Surrogate-model predictions

θ-Al2O3, +3 state of Y on interstitial sites; ML-predicted HSE06; migration barrier 1.38 eV
AlAs, Ag_Al + V_Al complex with charge -5, zinc-blende; estimated r2SCAN; migration enthalpy 1.81 eV
HfO2 (Pca21), vacancy-mediated As diffusion, polar orthorhombic, on Hf's site, paired with a vacancy of Hf, charge -3; estimated HSE06; migration barrier 3.11 eV
Ge, Br(Ge) diffusing via V(Ge), q = +1, diamond-cubic; estimated HSE06; migration barrier 1.52 eV
CdTe, Hf_i with charge +2, zinc-blende; estimated r2SCAN; energy barrier for diffusion (excluding formation) 1.18 eV
In2O3, Sb_In + V_In complex in charge state -1, bixbyite; estimated r2SCAN; activation energy for migration 2.93 eV
SrTiO3 (I4/mcm), diffusing H interstitials with charge -1, tetragonal; ML-r2SCAN; rate-limiting migration barrier 0.92 eV
HfSiO4 (I41/amd), migration of interstitial Ba, zircon-type, charge +2; estimated r2SCAN; diffusion barrier 0.83 eV
SiC, Co_Si-V_Si pair, q = 0, 4H; ML-predicted HSE06; activation energy for migration 4.39 eV
ZrO2, +3 state of mobile interstitial Mo, tetragonal; estimated r2SCAN; migration barrier 2 eV
diamond, -1 state of Hf(C) diffusing via V(C); ML-predicted r2SCAN; migration enthalpy 8.55 eV
Si (Fd-3m), Mn in interstitial configuration in the +3 charge state, diamond-cubic; ML-predicted r2SCAN; migration barrier 0.83 eV